ML-r2SCAN with HSE06 band edges gives NiP on Si(001), with segregated In (remark: this method failed a lab check) an electron barrier of 0.55 eV.

ML-r2SCAN+rVV10 predicts that cubic Ca3SnO (100) with a cubic LaNi2 (111) overlayer (remark: this method failed a lab check) has a work of separation of 1.66 J/m².

ML-r2SCAN gives VCrON (space group Pmm2, No. 25) a phonon-limited resistivity at 300 K of 42.2 μΩ cm.

ML-r2SCAN+rVV10 predicts that Ni(111) on IrO2(100) (rutile structure) (remark: this method failed a lab check) has a work of separation of 3.14 J/m².

ML-HSE06 predicts that CoLa4OS6(11-20) surface (space group P6_3mc, No. 186) (from the bulk band edges) has an ionization energy of 6.03 eV.

ML-r2SCAN gives a single barium impurity atom in ω-Hf a heat of solution from its element of 3.09 eV.

ML-r2SCAN predicts that Ir5Rh (space group P4/mmm, No. 123) has a formation energy of 0.01 eV/atom.

ML-r2SCAN gives Sr4Ge3N2 (space group P2_1/m, No. 11) a mean linear thermal expansion at 300 K of 12.5 ppm/K.

ML-DD-RSH-CAM predicts that a Br interstitial (Br_i) in CaLi2Br4 (space group Cmmm, No. 65) (remark: further charges may be stable) has a transition level above valence band (0/-1) of 3.48 eV.

ML-r2SCAN gives a-HfSiO4 with a crystalline Ru3Zr metal gate, with 4.5 interfacial O atoms per nm² (remark: a learned potential made the glass; this method failed a lab check) an effective work function of 4.66 eV.

ML-r2SCAN gives CrLaOS2(001) surface (space group Pnma, No. 62) (from the bulk band edges) an ionization energy of 4.69 eV.

ML-r2SCAN+rVV10 gives Be2La4SeSN3 (space group P2_1/m, No. 11) a shear modulus of 56 GPa.

ML-r2SCAN, quasi-harmonic to first order gives Pd3Li (space group Pm-3m, No. 221) a mean linear thermal expansion at 300 K by r2SCAN of 15.7 10⁻⁶/K.

ML-r2SCAN+U and HSE06 predicts that CoRa3SiO6 (space group C2/c, No. 15) has an electronic permittivity of 3.60.

ML-HSE06 with spin–orbit coupling predicts that the junction between In0.25Al0.625Ga0.125N and In0.125Al0.1875Ga0.6875N, pseudomorphic on GaN(0001) (remark: this method failed a lab check) has a hole barrier from the first layer into the second of -0.16 eV.

ML-r2SCAN gives the HfB2/InGaP2 (110) metal-semiconductor junction an interface energy of 1.61 J/m².

ML-PBEsol gives Au5Pd5Y2 (space group C2/m, No. 12) a phonon-limited resistivity at 300 K of 11.0 μΩ cm.

ML-r2SCAN predicts that the (105) surface of ScAu7Sb2 (space group I4/mmm) has a work function of 4.65 eV.

ML-r2SCAN gives NaLaNb2O7 (space group P63/mmc) (at 300 K) an isotopically pure lattice thermal conductivity of 2.21 W/(m K).

ML-r2SCAN with HSE06's shift gives amorphous W66Ge34 oxide (remark: a learned potential made the glass; this method failed a lab check) an estimated Tauc gap of 4.20 eV.

ML-r2SCAN gives Sc8Ti(3-1-21) surface (space group P-31m, No. 162) a surface energy of 1.31 J/m2.

ML-r2SCAN+U on a learned potential's paths predicts that O migration by the vacancy mechanism in BaSrMo2O6 (space group P63/mmc) (charge: -2, path: the easiest) has a migration barrier of 0.95 eV.

ML-r2SCAN+rVV10 with HSE06 band edges predicts that monoclinic ZrSe3 (001) grown on cubic BaSe (100), lattice match 2 has a valence offset (film less substrate) of -0.41 eV.

ML-r2SCAN predicts that the (10-1) surface of CdIrI5 (space group P21) has an ionization energy of 5.95 eV.